melt-quenched amorphous Se43Te29Ge28 by ML-r²SCAN+D3 (remark: a learned potential made the glass) => predicted band gap E_g excluding band-tail states 1.3 eV
melt-quenched amorphous Ga55Te27Ge18 by ML-HSE06 (remark: a learned potential made the glass) => predicted band gap E_g excluding band-tail states 1.6 eV
melt-quenched amorphous Si0.89Ga0.11O1.27N0.45 by ML-r²SCAN (remark: a learned potential made the glass) => predicted band gap including tail states 3.6 eV
melt-quenched amorphous S61Sb30Si9 by ML-r²SCAN+D3 (remark: a learned potential made the glass) => predicted band gap E_g excluding band-tail states 2.0 eV
melt-quenched amorphous Al0.44Si0.43Sr0.13O1.3N0.23 by ML-r²SCAN (remark: a learned potential made the glass) => predicted band gap including tail states 3.6 eV
melt-quenched amorphous SiO2–La2O3–MgO (71.6 mol% SiO2, 13.6 mol% La2O3, 14.8 mol% MgO) by ML-HSE06 (remark: a learned potential made the glass) => predicted band gap including tail states 5.7 eV
melt-quenched amorphous Se38As27Bi21Ge14 by ML-HSE06 (remark: a learned potential made the glass) => predicted band gap E_g excluding band-tail states 1.7 eV
amorphous Sb33Al25Mg23Y19 oxide by ML-r²SCAN (remark: a learned potential made the glass) => predicted band gap including tail states 3.3 eV
melt-quenched amorphous Te46Ge24Ga17Se13 by ML-HSE06 (remark: a learned potential made the glass) => predicted band gap E_g excluding band-tail states 1.5 eV
amorphous Sb37Te53Se10 by ML-r²SCAN+D3 (remark: a learned potential made the glass) => predicted band gap E_g excluding band-tail states 1.0 eV
melt-quenched amorphous Te54Si33Ge13 by ML-HSE06 (remark: a learned potential made the glass) => predicted band gap E_g excluding band-tail states 1.6 eV
melt-quenched amorphous Al2O3–La2O3–SiO2–TiO2 (52.5 mol% Al2O3, 14.2 mol% La2O3, 21.7 mol% SiO2, 11.7 mol% TiO2) by ML-HSE06 (remark: a learned potential made the glass) => predicted band gap including tail states 4.8 eV
melt-quenched amorphous Se90As7Ge3 by ML-HSE06 (remark: a learned potential made the glass) => predicted band gap E_g excluding band-tail states 2.2 eV
amorphous Si16S4Te80 by ML-HSE06 (remark: a learned potential made the glass) => predicted band gap E_g excluding band-tail states 1.4 eV
melt-quenched amorphous TiO2–Sc2O3–SiO2 (72.4 mol% TiO2, 14.9 mol% Sc2O3, 12.6 mol% SiO2) by ML-HSE06 (remark: a learned potential made the glass) => predicted band gap including tail states 4.1 eV
melt-quenched amorphous Se60Ge24S16 by ML-HSE06 (remark: a learned potential made the glass) => predicted band gap E_g excluding band-tail states 2.5 eV
amorphous Ge23As15Se62 by ML-r²SCAN+D3 (remark: a learned potential made the glass) => predicted band gap E_g excluding band-tail states 1.7 eV
amorphous Sb87Al13 oxide by ML-HSE06 (remark: a learned potential made the glass) => predicted band gap including tail states 3.5 eV
melt-quenched amorphous Si0.5La0.32Y0.18O1.09N0.44 by ML-r²SCAN (remark: a learned potential made the glass) => predicted band gap including tail states 3.3 eV
amorphous La64Mg21Si10Sr5 oxide by ML-HSE06 (remark: a learned potential made the glass) => predicted band gap including tail states 4.9 eV
melt-quenched amorphous Ga2O3-Y2O3 (molar ratio 52:48) by ML-HSE06 (remark: a learned potential made the glass) => predicted band gap including tail states 4.6 eV
melt-quenched amorphous Si0.48Y0.37Ta0.15O1.52N0.25 by ML-r²SCAN (remark: a learned potential made the glass) => predicted band gap including tail states 3.4 eV
amorphous Sb43Ti42Ta15 oxide by ML-HSE06 (remark: a learned potential made the glass) => predicted band gap including tail states 3.9 eV
amorphous Sb16Si8Ge56S20 by ML-HSE06 (remark: a learned potential made the glass) => predicted band gap E_g excluding band-tail states 1.5 eV
amorphous Y59Mg24As17 oxide by ML-HSE06 (remark: a learned potential made the glass) => predicted band gap including tail states 4.7 eV
amorphous S61Mg39 oxide by ML-HSE06 (remark: a learned potential made the glass) => predicted band gap including tail states 5.6 eV
amorphous Si42La36Al22 oxide by ML-HSE06 (remark: a learned potential made the glass) => predicted band gap including tail states 5.7 eV
amorphous Al45Mg41La9Si5 oxide by ML-HSE06 (remark: a learned potential made the glass) => predicted band gap including tail states 5.0 eV
melt-quenched amorphous Si46Se24As12Ge9Te9 by ML-HSE06 (remark: a learned potential made the glass) => predicted band gap E_g excluding band-tail states 1.9 eV
melt-quenched amorphous SiO2-Y2O3-Al2O3 (molar ratio 88.3:8.4:3.4) by ML-HSE06 (remark: a learned potential made the glass) => predicted band gap including tail states 6.0 eV
melt-quenched amorphous Al2O3–GeO2–Ta2O5–Y2O3 (28.1 mol% Al2O3, 51.9 mol% GeO2, 16.3 mol% Ta2O5, 3.7 mol% Y2O3) by ML-HSE06 (remark: a learned potential made the glass) => predicted band gap including tail states 5.0 eV
melt-quenched amorphous Si0.62Al0.22Y0.16O1.27N0.36 by ML-r²SCAN (remark: a learned potential made the glass) => predicted band gap including tail states 3.7 eV